# Neural-network predictions for possibly hypothetical materials (not first-principles results)

compound & symmetry & case & method & remark & result \\
\hline
Zn16Te3As8Se & C222 & - & ML-r2SCAN+rVV10 & - & me* 0.087 m_e \\
monoclinic Bi₂FeMnO₆ (bismuth iron manganese oxide) & C2/c, #15 & T = 300 K & ML-r2SCAN+U & - & lattice thermal conductivity κ_pure of isotopically pure material 2.30 W m-1 K-1 \\
amorphous Si63Pt18Y11Al8 oxynitride with 46% N & - & - & ML-r2SCAN+rVV10 & a learned potential made the glass & energy of formation -2.06 eV per atom \\
BL As₂SeO₆ & - & - & ML-r2SCAN+rVV10 & this method failed a lab check & interfacial work of separation 0.372 J/m² \\
tetragonal ScCuAl₄ intermetallic & P4/mmm, #123 & - & ML-DFT-PBEsol & - & electron-phonon resistivity at 300 K 10.7 μΩ·cm \\
BL Zn₃Al₂S₆ & - & - & ML-r2SCAN+rVV10 & this method failed a lab check & interfacial work of separation 0.392 J/m² \\
rhombohedral Nb₃MoSeS₇ & R3m, #160 & - & ML-r2SCAN+rVV10 & - & B0 53 GPa \\
amorphous Ge28Ag5S67 & - & - & ML-r2SCAN with HSE06's shift & a learned potential made the glass; this method failed a lab check & predicted Tauc-plot optical bandgap 2.05 eV \\
orthorhombic ZnNb₂RhO₆ (zinc niobium rhodium oxide) & Cmmm, #65 & - & ML-DFT-HSE06 & - & predicted electronic band gap 0.00 eV \\
MgTa2TlV3O14 & P2 & - & ML-DFT-HSE06 & - & predicted electronic band gap 3.69 eV \\
InAs0.1875P0.6875Sb0.125/In0.8125Al0.1875As on InAs(001) & - & - & ML-HSE06 + SOC & this method failed a lab check & conduction band step from InAs₀.₁₈₇₅P₀.₆₈₇₅Sb₀.₁₂₅ to In₀.₈₁₂₅Al₀.₁₈₇₅As -0.06 eV \\
β-Al1.5In0.5O3/β-Al0.5In0.25Ga1.25O3 on β-In0.5Ga1.5O3(001) & - & - & an ML model of a dielectric-dependent hybrid + SOC & this method failed a lab check & valence band step from β-Al₀.₅In₀.₂₅Ga₁.₂₅O₃ to β-Al₁.₅In₀.₅O₃ -0.38 eV \\
film of crystalline Ta₃HfN₄ on a-HfO₂, with 2 interfacial O atoms per nm² & - & - & ML-DFT-r2SCAN & a learned potential made the glass; this method failed a lab check & effective metal work function 4.98 eV \\
trigonal BaMg₅As₄ (barium magnesium arsenide) & P-3m1, #164 & Er_{Mg} defect, under the most favorable growth conditions for the defect & ML-r2SCAN with HSE06 band edges & further charges may be stable & defect formation energy at mid-gap 0.11 eV \\
cubic GaN (gallium nitride) & F-43m, #216 & (110) facet & ML-DFT-r2SCAN & - & VBM depth below vacuum 5.95 eV \\
rhombohedral Au₄La₃US₈ (gold lanthanum uranium sulfide) & R3, #146 & - & ML-DFT-HSE06 & - & predicted electronic band gap 1.78 eV \\
monoclinic C₁₀H₁₀N₄O₄W₂ & P2₁/c, #14 & - & ML-DFT-HSE06 & - & predicted electronic band gap 2.92 eV \\
orthorhombic ZnAlSbSe & Pmn2₁, #31 & - & ML-DFT-r2SCAN & - & r2SCAN electronic dielectric constant 8.2 \\
non-crystalline (Ge₀.₇₆Si₀.₂₄)O₂ & - & - & ML-DFT-r2SCAN & a learned potential made the glass & static relative permittivity εr 5.10 \\
P4/mmm CoPt(100) on P4/nmm TaMoN(001) & - & - & ML-r2SCAN+rVV10 & this method failed a lab check & separation work 2.84 J/m² \\
cubic MgSe (magnesium selenide) & F-43m, #216 & Seᵢ defect & ML-r2SCAN+rVV10 with HSE06 band edges & further charges may be stable & ε(0/+) − Ev 0.69 eV \\
non-crystalline Fe-H-Si (33 at.% H and 22 at.% Si, balance Fe, 2.141 g/cm3) & - & - & ML-r2SCAN+rVV10 & a learned potential made the glass & energy of formation 0.15 eV per atom \\
ZnO/Mg₀.₂₅Cd₀.₁₂₅Zn₀.₆₂₅O heterostructure on a (0001) Al₀.₁₈₇₅Ga₀.₈₁₂₅N substrate & - & - & ML-HSE06 + SOC & this method failed a lab check & conduction band step from ZnO to Mg₀.₂₅Cd₀.₁₂₅Zn₀.₆₂₅O -0.01 eV \\
ZrC (100)/1L-GaS & - & - & ML-r2SCAN+rVV10 & - & ideal work of separation (unrelaxed) 0.50 J/m² \\